Estimates from a network trained on simulations (not simulated directly)

When ZrIBr2Cl in P2/c is calculated with ML-HSE06 hybrid DFT, the predicted band gap is 3.16 eV.